compound & symmetry & case & theory & remark & result \\
\hline
CoInTaS3 & No. 11 & - & ML-r²SCAN & - & unscreened plasma frequency 1.04 eV \\
UP2O6F2 & No. 164 & - & ML-HSE & - & electronic dielectric constant 2.60 \\
CuMg2(PO4)2 & No. 2 & - & ML-PBEsol+U & - & electronic dielectric constant 3.05 \\
ScCr5 & No. 216 & - & ML-r²SCAN & - & shear modulus 70 GPa \\
AlTi2GeC & No. 63 & - & ML-r²SCAN & - & compression modulus 147 GPa \\
MgZn2S3 & No. 44 & Mn substitutional on Mg & ML-DD-RSH-CAM & further charges may be stable & (0/-) thermodynamic transition level above the valence band edge 4.05 eV \\
NiSn(BO3)2 & P2/c & - & ML-r²SCAN+U & - & conduction-band effective mass 0.77 m_e \\
Ba0.5Pb0.5Hf0.25Ge0.75O3/KTa0.75Nb0.25O3 on La0.5Bi0.5InO3(001) & - & - & an ML model of a dielectric-dependent hybrid with spin–orbit coupling & this method failed a lab check & valence band lineup (first layer measured from the second layer) 0.35 eV \\